Machine-learning estimates, not calculations

crystal, case, functional, remark, result
monoclinic HfO2, single H interstitial with the Na_Hf substitutional defect as its nearest neighbour, ML-HSE06, shallow levels aren't counted, thermodynamic -2/-4 level above the valence band 4.88 eV
zircon-type HfSiO4, Cu_i defect adjacent to Te substituting for O, ML-HSE06, shallow levels aren't counted, thermodynamic +5/+4 level above the valence band 0.32 eV